Surrogate-model predictions

| formula | space group | system | functional | remark | result |
|---|---|---|---|---|---|
| HfZrO4 | Pc | 1NN complex of one Ta atom in place of a host Hf atom with Te on the O sublattice, an ordered alloy | estimated HSE06 | - | binding energy associated with Ta_Hf(-1) + Te_O(0) → Ta_Hf–Te_O(-1) 1.06 eV |
| bixbyite Y2O3 | - | Te at an O site paired with an extra, interstitial N atom | surrogate HSE06 | shallow levels aren't counted | +5/+4 ionization level above the VBM 0.46 eV |
| zinc-blende SiGe | - | O_Si substitution paired with interstitial Co, an ordered alloy | ML-predicted HSE06 | - | binding energy of the +1 complex 0.87 eV |
| α-quartz SiO2 | - | complex of one F atom in place of a host O atom and K at an interstitial site at nearest-neighbour separation | ML-HSE06 | - | neutral-state association energy 4.34 eV |
| zircon-type ZrSiO4 | - | complex of In substituting for Zr and P in place of one Si atom | surrogate HSE06 | - | binding energy of the 0 complex 0.44 eV |
| InGaZnO4 | P2/m | Cd_Zn substitutional defect next to the Re_Ga substitutional defect, an ordered alloy | ML-predicted HSE06 | shallow levels aren't counted | ε(+3/+2) − E_V 1.75 eV |
| baddeleyite (ZrO2) | - | Sc occupying one Zr site adjacent to substitutional Re on the Zr site | estimated HSE06 | - | binding energy (positive if they attract) (Re_Zr(-1) + Sc_Zr(-1) → Re_Zr–Sc_Zr(-2)) -0.09 eV |
| wurtzite GaN | - | complex of Cu in place of one Ga atom and Mn replacing a Ga atom | estimated HSE06 | shallow levels aren't counted | ε(0/-1) above the valence band maximum 1.29 eV |
| 4H-SiC | P63mc | Al_Si-Al_Si complex | ML-predicted HSE06 | - | association energy for Al_Si(-1) + Al_Si(-1) → Al_Si–Al_Si(-2) -0.52 eV |
| Ge | - | Ag(Ge) diffusing via V(Ge), q = +1, diamond-cubic | ML-estimated r2SCAN | - | migration barrier 0.95 eV |
| hexagonal La2O3 | P-3m1 | Zr_La-H_i pair | surrogate HSE06 | - | defect-pair binding energy for Zr_La(+1) + H_i(-1) → Zr_La–H_i(0) 0.43 eV |
| zinc-blende ZnS | F-43m | first-neighbour pair formed by a single Mo atom replacing Zn and one Br atom in place of a host S atom | ML-predicted HSE06 | - | binding energy (positive if they attract) (Fermi level at the valence band's top) -0.96 eV |